Estimated by a model fitted to DFT

compound & space group & system & method & remark & result \\
\hline
monoclinic Ga2O3 & - & complex of a Fe_Ga substitution and an extra, interstitial chromium atom & ML-HSE06 & shallow levels aren't counted & energy of the +3/+2 transition above the valence band top 1.36 eV \\
cuprite Cu2O & - & Cu monovacancy adjacent to F on the O sublattice & ML-predicted HSE06 & shallow levels aren't counted & ε(0/-1) above the valence band maximum 1.67 eV \\
α-quartz SiO2 & - & single H interstitial directly beside a vacant Si site & estimated HSE06 & shallow levels aren't counted & energy of the 0/-1 transition above the valence band top 3.12 eV \\
rutile GeO2 & P42/mnm & complex of potassium on the germanium site and interstitial nitrogen & estimated HSE06 & shallow levels aren't counted & ε(-1/-2) − E_V 2.27 eV \\
monoclinic HfO2 & - & Ag_Hf-C_O pair & ML-HSE06 & shallow levels aren't counted & thermodynamic 0/-1 level above the valence band 3.67 eV \\
anatase TiO2 & I41/amd & nearest-neighbour pair of P on the Ti sublattice and Al substituting for Ti & ML-estimated HSE06 & shallow levels aren't counted & +1/0 level relative to the VBM 0.75 eV \\
h-BN & P63/mmc & substitutional Ti on the B sublattice paired with a Fe atom at an interstitial site & ML-HSE06 & shallow levels aren't counted & E(+1/0) − E_VBM 3.16 eV \\
Hf0.5Zr0.5O2 in hafnia's polar orthorhombic form, with Hf and Zr in alternate (001) planes & - & single Hf vacancy with a single Sr atom replacing Zr as its nearest neighbour & ML-predicted HSE06 & shallow levels aren't counted & thermodynamic -4/-6 level above the valence band 2.51 eV \\
bixbyite Y2O3 & - & Ta on Y's site next to a vacancy of O & ML-estimated HSE06 & shallow levels aren't counted & (0/-1) level measured from the valence band maximum 5.16 eV \\
Si2N2O & Cmc21 & O_N-Sn_Si complex & surrogate HSE06 & shallow levels aren't counted & +1/-1 ionization level above the VBM 3.2 eV \\
zinc-blende SiGe & - & Au substituting for Si beside Ag in place of one Ge atom, an ordered alloy & surrogate HSE06 & shallow levels aren't counted & transition level above valence band (-1/-2) 0.77 eV \\
monoclinic ZrO2 & P21/c & C on Zr's site next to In on Zr's site & ML-estimated HSE06 & shallow levels aren't counted & ε(-1/-3) − E_V 4.32 eV \\
2H-WS2 & P63/mmc & complex of K replacing a W atom and Si replacing a S atom & ML-predicted HSE06 & shallow levels aren't counted & -1/-2 thermodynamic level (from VBM) 1.23 eV \\
InGaZnO4 & P2/m & Cd on In's site next to Mg on Zn's site, an ordered alloy & estimated HSE06 & shallow levels aren't counted & transition level above valence band (0/-1) 0.59 eV \\
4H-SiC & - & nearest-neighbour pair of the N interstitial and one Ga atom in place of a host Si atom & ML-HSE06 & shallow levels aren't counted & thermodynamic charge transition level (-1/-2) from the valence band 2.67 eV \\
diamond cubic Si & - & Al_Si substitutional defect and the Cu-on-Si substitution side by side & surrogate HSE06 & shallow levels aren't counted & transition level above valence band (-1/-2) 0.94 eV \\